These calculated values have been blurred a little, so none is exact

Q: What does approximate hybrid DFT (HSE06) give for the (Li_Ga + P_N) complex in alpha-gallium nitride (remark: Li_Ga–P_N(+2) can rearrange into a lower defect; Li_Ga–P_N can rearrange into a lower defect)?
A: The binding energy of the complex (Li_Ga^{+} + P_N^{+} → (Li_Ga–P_N)^{2+}, positive means attraction) is 4.04 eV.

Task: estimate the approximate hybrid DFT (HSE06) result for the (B_Si + B_Si) complex in 4H-silicon carbide (space group No. 186).
Answer: binding energy of the complex (B_Si^{-} + B_Si^{0} → (B_Si–B_Si)^{-}, positive means attraction) 0.6 eV

Q: What does approximate hybrid DFT (HSE06) give for the (C_O + C_O) complex in monoclinic gallium oxide (remark: C_O–C_O(+6) may not be converged; the host may rearrange around C_O–C_O(+6); the host may rearrange around C_O(+2))?
A: The binding energy of the complex (C_O^{2+} + C_O^{4+} → (C_O–C_O)^{6+}, positive means attraction) is -0.95 eV.

Task: estimate the approximate hybrid DFT (HSE06) result for the (Ti_Hf + Va_Hf) complex in orthorhombic hafnium oxide (HfO2) (space group No. 29) (remark: Ti_Hf–v_Hf(-6) may not be converged; Ti_Hf–v_Hf can rearrange into a lower defect; v_Hf(-4) may not be converged; v_Hf can rearrange into a lower defect).
Answer: binding energy of the complex (Fermi level at the conduction band minimum, positive means attraction) -0.46 eV

Q: What does approximate hybrid DFT (HSE06) give for the (Hf_Si + Mg_Si) complex in α-quartz silica (space group No. 154)?
A: The binding energy of the complex (Hf_Si^{0} + Mg_Si^{2-} → (Hf_Si–Mg_Si)^{2-}, positive means attraction) is -0.41 eV.

Q: What does approximate hybrid DFT (HSE06) give for the (Sr_La + Zr_La) complex in hexagonal lanthanum oxide (remark: a level of Zr_La(0) may be missing)?
A: The binding energy of the complex (neutral pair from neutral constituents, positive means attraction) is 4.73 eV.

Q: What does approximate hybrid DFT (HSE06) give for the (As_Si + N_i) complex in diamond cubic silicon (space group No. 227)?
A: The binding energy of the complex (As_Si^{+} + N_i^{-} → (As_Si–N_i)^{0}, positive means attraction) is 0.9 eV.

Task: estimate the approximate hybrid DFT (HSE06) result for the (In_Zn + Va_Zn) complex in wurtzite zinc oxide (space group No. 186).
Answer: binding energy of the complex (Fermi level at the valence band maximum, positive means attraction) -0.39 eV

Task: estimate the approximate hybrid DFT (HSE06) result for C on O's site next to interstitial H in α-Al2O3 (space group R-3c).
Answer: binding energy of the complex (C_O^{-} + H_i^{+} → (C_O–H_i)^{0}, positive means attraction) 2.45 eV

Q: What does approximate hybrid DFT (HSE06) give for La on Zr's site next to Ti on Hf's site in HfZrO4 (space group Pc) (an ordered alloy)?
A: The binding energy of the complex (La_Zr^{-} + Ti_Hf^{-} → (La_Zr–Ti_Hf)^{2-}, positive means attraction) is 0.15 eV.

Q: What does approximate hybrid DFT (HSE06) give for the (Ga_Zr + F_i) complex in monoclinic zirconia (space group No. 14) (remark: the host may rearrange around F_i(0); F_i can rearrange into a lower defect)?
A: The binding energy of the complex (neutral pair from neutral constituents, positive means attraction) is 2.01 eV.

Q: What does approximate hybrid DFT (HSE06) give for a vacancy of Si next to interstitial O in beta-Si3N4 (space group P63/m) (remark: the host may rearrange around v_Si–O_i(-6); v_Si–O_i(-6) may not be converged; v_Si–O_i can rearrange into a lower defect; v_Si(-4) may not be converged; v_Si can rearrange into a lower defect; the host may rearrange around O_i(-2))?
A: The binding energy of the complex (Va_Si^{4-} + O_i^{2-} → (Va_Si–O_i)^{6-}, positive means attraction) is -1.83 eV.

Q: What does approximate hybrid DFT (HSE06) give for Se on As's site next to Te on As's site in zinc-blende GaAs (space group F-43m)?
A: The binding energy of the complex (Se_As^{+} + Te_As^{+} → (Se_As–Te_As)^{2+}, positive means attraction) is -0.58 eV.